## Mg16H16Au2Br4MnN10 (C2/m)
ML-r²SCAN+rVV10 results
effective mass of a hole (m*_h): 9.9 m₀

## W₂O₂(AsO₄)(As₂O₇) (P1̄)
ML-r²SCAN+U results
effective mass of a hole (m*_h): 7.1 m₀

## Sn₂ScO₃F (P4/nmm)
ML-DFT-r2SCAN results
effective mass of a hole (m*_h): 1.05 m₀

## C9Ag8N2O7S (P-1)
ML-r²SCAN+rVV10 results
effective mass of a hole (m*_h): 2.19 m₀